compound	space group	functional	predicted smallest direct band-gap energy E_g,dir [eV]
Ti6H8CdN10O4	C2/c	ML-hybrid DFT (HSE06)	2.48
ZrCdHg2CO7	P1	ML-r2SCAN+rVV10	2.12